# ML estimates for materials that may not exist

ML-r2SCAN+rVV10 run on cubic ZnSe(110)/cubic InAs(110) junction (remark: this method failed a lab check) finished: work of separation = 0.79 J/m²
ML-r2SCAN with HSE06 band edges run on BiMgO5V [P2_1/c, #14], H interstitial, Δμ at the growth limit of lowest defect ΔHf (remark: further charges may be stable) finished: formation energy with Fermi level in mid gap = 0.26 eV
ML-DD-RSH-CAM run on C-type Lu2O3, Pa on the O site (remark: further charges may be stable) finished: transition level above valence band (0/-1) = 5.62 eV
ML-r²SCAN run on Ac2S7Si2 [P2_1/c, #14] (remark: without LO-TO splitting) finished: top optical phonon = 593 cm-1
an ML model of a learned potential run on a-Ge41Mg9S50 finished: density = 3.37 g/cm³
ML-r2SCAN+rVV10 run on amorphous 57.1ZrO2–19La2O3–23.8HfO2 (mol%) (remark: a learned potential made the glass) finished: formation energy = -3.74 eV/atom
ML-r2SCAN+rVV10 run on TiSnF6 [P2/c], Sn and Ti on each other's sites, charge: 0 finished: energy to exchange two nearby atoms = 2.20 eV
ML-r2SCAN with hybrid band edges run on Nb0.8Y0.2O2.3/SiGe3 (remark: a learned potential made the glass; this method failed a lab check) finished: electron barrier = 0.91 eV
an ML model of an optimally tuned hybrid with spin-orbit coupling run on PrS6Y3 [P2_1/m, #11] (remark: 4f levels left out) finished: estimated band gap = 2.23 eV
ML-r²SCAN run on ordered YSc2Ag3Se1.5S4.5 [Cc, #9] finished: mean lattice thermal conductivity with one isotope of each element at 300 K by the Boltzmann equation in r2SCAN = 0.61 W/(m K)
ML-r²SCAN run on O4Ra2Sn [I4/mmm, #139] finished: mean electron mass = 0.33 m_e
ML-HSE06 with spin–orbit coupling run on Hg0.6875Cd0.3125Te/MgTe on CdTe(110) (remark: this method failed a lab check) finished: hole barrier from the first layer into the second = 1.00 eV